formula	space group	functional	n at 589 nm
C6H6CeNO8S	P-1, #2	ML-r2SCAN+rVV10 shifted to the HSE06 gap	1.78
C6H8KS5O2	C2/c, #15	ML-r2SCAN+rVV10 shifted to the HSE06 gap	1.98
RbHgAlF6	P-31c, #163	ML-r2SCAN shifted to the HSE06 gap	1.45
CdCrAlO4	P21/c, #14	ML-r2SCAN+U shifted to the HSE06 gap	2.02